The (010) surface of Cs2Pu2BiTe6 (Pc) was studied in ML-r²SCAN+rVV10, where its surface energy γ equals 0.3 J/m^2.